Machine-learned estimates follow: all values approximate what the named method would give, and none is a calculation or measurement. Some random noise has been added.

We consider vanadium on La's site next to interstitial S in rhombohedral LaAlO3 (R-3c), for which the ML-HSE binding energy (positive if they attract) (between neutral defects) is 6.5 eV.
The ML-r²SCAN result for the work of separation after relaxation of the Sn(100)-on-Ta-terminated aluminium diboride-type TaB$_2$(0001) interface carrying a sheet density of 1.3e15 carbon atoms per cm² (remark: not checked against measurements) is 0.88 J/m^2.
The relaxed work of adhesion that ML-r²SCAN assigns to the Sc(0001)/spinel-type MgAl$_2$O$_4$(001) stack with a sheet density of 9.2e14 titanium atoms per cm² between the layers (remark: not checked against measurements) is about 1.30 J/m^2.
ML-r²SCAN interfacial segregation energy (energy at the preferred interface site, taking the semiconductor interior as zero) for phosphorus on a host lattice site at the buried interface of Mo$_3$Ge-covered Si(111) (remark: an idealized interface): -1.32 eV.
Applied to Cu on Ge's site next to interstitial Mn in diamond-cubic Ge (Fd-3m), ML-HSE gives the complex binding energy (energy cost of separating the pair) for neutral defects as 1.9 eV.
